Calculated results with some random noise added

{"formula": "θ-aluminium oxide", "case": "Si_Al-H_i", "xc": "approximate HSE06", "Eb (energy cost of separating the pair) for Si_Al^{+} + H_i^{-} → (Si_Al-H_i)^{0} [eV]": 1.02}
{"formula": "SiGe", "sg": "F-43m", "case": "Pt migration by the interstitial mechanism, ordered zinc-blende, charge 0", "xc": "approximate r2SCAN", "migration barrier in all three dimensions [eV]": 0.86}
{"formula": "monoclinic zirconium oxide", "sg": "P2_1/c", "case": "F_O-Ga_Zr", "xc": "approximate HSE06", "Eb (energy cost of separating the pair) for Fermi energy at the conduction band edge [eV]": 0.73}
{"formula": "gallium mononitride", "case": "Fe_Ga-Ge_Ga", "xc": "approximate HSE06", "Eb (energy cost of separating the pair) for Fermi energy at mid-gap [eV]": 0.12}